# Neural-network predictions for real and hypothetical materials (not calculations)

* Sr₂H₃Br (P-3m1): ML-DFT-HSE06 electronic zero-frequency reflectivity R(0) 0.104
* strontium palladium titanium oxide Sr₂PdTiO₆ (Fm-3m): ML-DFT-HSE06 electronic zero-frequency reflectivity R(0) 0.186
* ZnVNbSi₂O₁₀ (P2/c): ML-DFT-HSE06 electronic zero-frequency reflectivity R(0) 0.109
* CrNbP₂O₇ (P2/c): ML-r²SCAN+U and HSE06 electronic zero-frequency reflectivity R(0) 0.086
* ReAlSi (P4/nmm): ML-DFT-r2SCAN electronic zero-frequency reflectivity R(0) 0.369
* CaGaNbO5 (C2/c): ML-DFT-HSE06 electronic zero-frequency reflectivity R(0) 0.108
* Mn2TiWO8 (Cmmm): ML-DFT-HSE06 electronic zero-frequency reflectivity R(0) 0.168
* strontium manganese antimonide SrMn₂Sb₂ (P-3m1): ML-r²SCAN and r²SCAN+rVV10 electronic zero-frequency reflectivity R(0) 0.271
* potassium platinum telluride K₂PtTe (Cmcm): ML-DFT-HSE06 electronic zero-frequency reflectivity R(0) 0.169
* La2Cu2O5 (Pbam): ML-DFT-HSE06 electronic zero-frequency reflectivity R(0) 0.156
* Cu₈NpZr₇K₈S₂₄ (P-1): ML-DFT-HSE06 electronic zero-frequency reflectivity R(0) 0.175
* RbCdF3 (Pm-3m): ML-DFT-HSE06 electronic zero-frequency reflectivity R(0) 0.0382
* C₆H₇BrO₄ (P2₁): ML-DFT-HSE06 electronic zero-frequency reflectivity R(0) 0.0549
* cesium rubidium telluride CsRb₂Te₃ (Cmcm): ML-r²SCAN+rVV10 and HSE06 electronic zero-frequency reflectivity R(0) 0.140
* SrZn2As2 (Pnma): ML-DFT-r2SCAN electronic zero-frequency reflectivity R(0) 0.303
* ZnMgAs₄O₁₂ (C2/c): ML-r²SCAN+U and HSE06 electronic zero-frequency reflectivity R(0) 0.076
* rubidium iridium fluoride Rb₂IrF₆ (P-3m1): ML-r²SCAN and HSE06 electronic zero-frequency reflectivity R(0) 0.0423
* barium strontium mercury telluride BaSr₄HgTe₄ (Cc): ML-DFT-HSE06 electronic zero-frequency reflectivity R(0) 0.196
* Ra₂FeB₂O₆ (P-1): ML-r²SCAN+U and HSE06 electronic zero-frequency reflectivity R(0) 0.085
* RhNaKCsI₃Cl₃ (Fm-3m): ML-DFT-r2SCAN electronic zero-frequency reflectivity R(0) 0.096
* Cd₃MgCa₂SbAs₃ (P-3m1): ML-PBEsol+U electronic zero-frequency reflectivity R(0) 0.318
* GdZn2O4Cl (P4/mmm): ML-r²SCAN and HSE06 electronic zero-frequency reflectivity R(0) 0.102
* barium platinum telluride Ba₃PtTe₂ (Immm): ML-DFT-HSE06 electronic zero-frequency reflectivity R(0) 0.186
* zinc strontium hafnium oxide ZnSrHfO₄ (P2₁2₁2₁): ML-DFT-r2SCAN electronic zero-frequency reflectivity R(0) 0.108
* Cd₄Zn₄Te₃SeS₄ (P-3m1): ML-r²SCAN and r²SCAN+rVV10 electronic zero-frequency reflectivity R(0) 0.193
* calcium zinc fluoride CaZn₃F₈ (Cm): ML-DFT-r2SCAN electronic zero-frequency reflectivity R(0) 0.0392
* cerium titanium oxide CeTi₂O₅ (Cc): ML-r²SCAN+U and HSE06 electronic zero-frequency reflectivity R(0) 0.161
* SrMnO(BiO3) (Pnma): ML-DFT-HSE06 electronic zero-frequency reflectivity R(0) 0.133
* K3EuV2O8 (P21/m): ML-r²SCAN+U and HSE06 electronic zero-frequency reflectivity R(0) 0.074
* hafnium magnesium manganese oxide Hf₆Mg₃Mn₅O₂₂ (C2/c): ML-DFT-HSE06 electronic zero-frequency reflectivity R(0) 0.128
* CuTiVO5 (C2/c): ML-DFT-HSE06 electronic zero-frequency reflectivity R(0) 0.188
* MgCdBe2Te4 (I-42m): ML-DFT-HSE06 electronic zero-frequency reflectivity R(0) 0.190